Values estimated by a neural network (not calculations)

Formula; Space group; Method; Shear modulus [GPa]
TaRh15B8; Cm; ML-r2SCAN; 75
MnLiPtGe; F-43m; ML-r2SCAN; 37.8
Ba2PdAg; P21/m, No. 11; ML-r2SCAN; 12.2
TaAlCu3Ir; Pc, No. 7; ML-r2SCAN; 79
Ba(H2AsO4)2; Pccn, No. 56; ML-r2SCAN; 17.8
Ra3TeSe2; P-3m1, No. 164; ML-r2SCAN+rVV10; 19.9
Lu6O5; C2/m, No. 12; ML-PBEsol; 75
Sr2GeO4; Fd-3m; ML-r2SCAN+U; 50
Ag2CoSn6; Cmmm; ML-r2SCAN; 27.4
Y16WMo15O48; P-1, No. 2; ML-r2SCAN+U; 71
Y6Co2Ag2Pd4Rh; R-3m, No. 166; ML-PBEsol; 33.8
RbCs2Ag3P2; P63mc, No. 186; ML-r2SCAN+rVV10; 11.6
TiSn7O8(SO4)8; P-1, No. 2; ML-r2SCAN; 31.9
Hf8GaSb3Rh4; R3m, No. 160; ML-r2SCAN; 58
Zr2GaIr3; Immm, No. 71; ML-r2SCAN; 82
Ti2VO5; P21/m, No. 11; ML-r2SCAN; 76